Surrogate-model predictions for known or invented materials (not calculations).

formula	functional	remark	volumetric mass density [g/cm^3]
GeO₂-WO₃-Nb₂O₅ glass (22.6 mol% WO₃ and 7.5 mol% Nb₂O₅, balance GeO₂)	ML-r2SCAN+rVV10	a learned potential made the glass	4.12
Al₂O₃-BaO-Nb₂O₅ glass (29.2 mol% Al₂O₃ and 16.8 mol% Nb₂O₅, balance BaO)	ML-r2SCAN+rVV10	a learned potential made the glass	4.38
La₂O₃-Ga₂O₃-SnO₂ glass (35.7 mol% Ga₂O₃ and 21.4 mol% SnO₂, balance La₂O₃)	ML-r2SCAN+rVV10	a learned potential made the glass	5.91
Ge₂₃Se₁₄Te₆₃ glass	ML-r2SCAN+rVV10	a learned potential made the glass	5.22
Sr₀.₈₃Ta₀.₁₇O₁.₂₅₅ glass	ML-r2SCAN+rVV10	a learned potential made the glass	5.18
amorphous Sn43Zn28Si29 oxide	ML-r2SCAN+rVV10	a learned potential made the glass	5.05
amorphous Zn71In22W7 oxide	ML-r2SCAN+rVV10	a learned potential made the glass	6.18
SiO₂-GeO₂-BaO glass (30 mol% GeO₂ and 25 mol% BaO, balance SiO₂)	ML-r2SCAN+rVV10	a learned potential made the glass	3.76
As₄₁Ge₂₃Si₃₆ glass	ML-r2SCAN+rVV10	a learned potential made the glass	4.31
GeO₂-ZnO-In₂O₃ glass (38.7 mol% ZnO and 7.5 mol% In₂O₃, balance GeO₂)	ML-r2SCAN+rVV10	a learned potential made the glass	5.11
Ge₀.₆₁Sn₀.₃₉O₂ glass	ML-r2SCAN+rVV10	a learned potential made the glass	4.93
As₂₈Sb₄₇Te₂₅ glass	ML-r2SCAN+rVV10	a learned potential made the glass	5.86
Al₂O₃-HfO₂-Nb₂O₅ glass (46.2 mol% HfO₂ and 4.6 mol% Nb₂O₅, balance Al₂O₃)	ML-r2SCAN+rVV10	a learned potential made the glass	5.61
Ba₀.₈In₀.₂O₁.₁ glass	ML-r2SCAN+rVV10	a learned potential made the glass	5.68
amorphous Sb34Ge28Si10Te28	ML-r2SCAN+rVV10	a learned potential made the glass	5.45
non-crystalline B₁₆Fe₆₆P₁₈	ML-r2SCAN meta-GGA	a learned potential made the glass	6.83